Approximate values from a learned model for materials that may not exist

Mg2MnAl3Se2S6 (P3m1) was studied in ML-DFT-r2SCAN, where its estimated E$_{g}$ equals 0.00 eV. Within ML-r2SCAN+rVV10, monoclinic Mg$_{2}$SrBe$_{2}$Se$_{5}$ (C2, No. 5) is found to have an estimated E$_{g}$ of 3.04 eV. monoclinic Pb$_{15}$Sn$_{16}$PoO$_{48}$ (Cm, No. 8) was studied in ML-DFT-r2SCAN, where its estimated E$_{g}$ equals 1.12 eV. Within ML-DFT-r2SCAN, hexagonal U$_{3}$AlIn$_{3}$Ge$_{2}$ (P-62m, No. 189) is found to have an estimated E$_{g}$ of 0.00 eV.